# Approximate values from a learned model for possibly hypothetical materials

Calculations on Cr2MgTe4 (Fd-3m, cubic) with ML-DD-r2SCANH yield a predicted band-gap energy of 0.88 eV. With ML-r2SCAN+rVV10, we obtain for the (100) surface of Rb2RuCl6 (C2/m) (from the bulk band edges) an ionization potential (IP) of 5.60 eV. With an ML model of a learned potential, we obtain for a-SiTeSe (atomic ratio Si:Te:Se = 11:28:61) a mass per unit volume of 4.35 g/cc. With ML-r2SCAN+rVV10, we obtain for a-Hf–Si–La–O (24.5 at.% Hf, 5.4 at.% Si, 4.1 at.% La and 66 at.% O) (remark: a learned potential made the glass) a Young's modulus (Y) of 123 GPa. With ML-r2SCAN+rVV10, we obtain for Ac(100) deposited on TiRu(110) (remark: this method failed a lab check) a work per unit area to separate the interface into two free surfaces of 2.40 J/m^2. With ML-r2SCAN+rVV10 with HSE06 band edges, we obtain for Au(111) bonded to LaScO3(001) an n-type Schottky barrier of 3.26 eV. Calculations on LiIO3 (Pnma, orthorhombic) with ML-HSE yield an electronic part of the relative permittivity (εel) of 3.44. Calculations on Zn vacancy in Ag2ZnSiSeS3 (Cm) with ML-r2SCAN with HSE06 band edges (remark: further charges may be stable) yield a (0/-) CTL above the VBM of 0.31 eV. Calculations on monolayer PdSe2 on Cu(100) with ML-r2SCAN+rVV10 with HSE06 band edges (remark: this method failed a lab check) yield an n-type Schottky barrier of 0.89 eV. Calculations on an Al7Pt4Ca3(112) slab (Immm, orthorhombic) with ML-r²SCAN yield a work function φ of 3.72 eV. With ML-HSE, we obtain for Al on Ti's site in TiP2O7 (C2/c) (remark: further charges may be stable) a (0/-) CTL above the VBM of 0.87 eV. With ML-r2SCAN+rVV10 with HSE06 band edges, we obtain for Ir(001) bonded to LaAlO3(11−20) an n-type Schottky barrier of 2.15 eV. Calculations on the AlAs1−xPx (x = 0.75)/InxAl1−xP (x = 0.75) interface, coherently strained to (110)-oriented GaAs with ML-HSE06 + spin-orbit coupling (remark: this method failed a lab check) yield a valence band discontinuity ΔEv (positive if higher in the first layer) of -0.32 eV. With ML-r2SCAN+rVV10, we obtain for Pd3Te2 (R32, rhombohedral) a bulk modulus of 102 GPa. Calculations on a-Ge–W–O (31.1 at.% Ge, 1.6 at.% W and 67.2 at.% O) with ML-r2SCAN+rVV10 (remark: a learned potential made the glass) yield a formation energy per atom (E_form) of -1.74 eV/atom. With ML-r2SCAN with HSE06 band edges, we obtain for a Ti5Ge3/Ga2AsP(110) Schottky junction (remark: this method failed a lab check) an n-type Schottky barrier of 0.92 eV.